C10H8FCuN2O (space group P-1) was studied in ML-r2SCAN+rVV10, where its incompressibility equals 16 GPa.
Within ML-DFT-r2SCAN, a neutral Y vacancy in YGaS3 (space group Pnma) (Y-rich) is found to have an energy of formation of 8.6 eV.
a LaGa2/CdS(0001) stack was studied in ML-r2SCAN with HSE06 band edges (remark: this method failed a lab check), where its electron Schottky barrier equals -0.5 eV.
Within ML-r2SCAN+rVV10 with HSE06 band edges, a cubic CdS(110)/cubic AlP(110) stack is found to have a valence-band offset (CdS minus AlP) of -0.5 eV.